Neither calculated nor measured, every value below is a machine-learned model's estimate of what the named method would find. Some random noise has been added.

System: the Pt_Ge substitutional defect next to the Fe interstitial in SiGe; functional: estimated HSE06; pairing energy (isolated neutral defects minus neutral pair, positive if bound): 1.65 eV.
The estimated HSE06 interstitial trapping energy for the complex formed when the Mo interstitial joins a monovacancy with four S substituted in its first shell in Ge (remark: all defects neutral) is 2.2 eV.
In the estimated HSE06 description of a pair of adjacent defects in Ge (Fd-3m) comprising an extra Hf atom between lattice sites and one Na atom in an interstitial position, the binding energy (cost of moving the two defects far apart, all species neutral) is 0.7 eV.
We consider a single Y atom replacing Si next to the P-on-Si substitution in silicon, for which the estimated HSE06 association energy (energy released on pairing, with all species neutral) is 2.30 eV.
The estimated HSE06 prediction for the defect-pair binding energy (all species neutral, positive for attraction) of a complex of a single Hf interstitial and the Sc interstitial at nearest-neighbour separation in Si is 1.5 eV.
In estimated HSE06, the incremental binding energy (separate cluster and interstitial minus the combined complex, all neutral) associated with the complex formed when a single vanadium interstitial joins a complex of one vacancy and two Ge on adjoining lattice sites in Si is 3.0 eV.
For a complex of the Cl interstitial and substitutional Au at nearest-neighbour separation in Si (Fd-3m), the pair stabilization energy (energy saved by combining two neutral defects into a neutral complex) expected from estimated HSE06 is about 1.1 eV.
